Surrogate-model predictions for real and hypothetical materials (not first-principles results):

compound  method  remark  predicted Tauc gap [eV]
Al-Y-Si-O-N glass (cation ratio Al:Y:Si = 40:32:28, N/(N+O) = 0.5)  ML-r²SCAN with HSE06's shift  a learned potential made the glass; this method failed a lab check  4.27
amorphous Hf35Fe35Ta30 oxide  ML-r²SCAN with HSE06's shift  a learned potential made the glass; this method failed a lab check  4.37
amorphous Y55Nb19La13Al13 oxide  ML-r²SCAN with HSE06's shift  a learned potential made the glass; this method failed a lab check  4.65
Si-Al-Ti-O-N glass (cation ratio Si:Al:Ti = 71:22:7, N/(N+O) = 0.29)  ML-r²SCAN with HSE06's shift  a learned potential made the glass; this method failed a lab check  3.92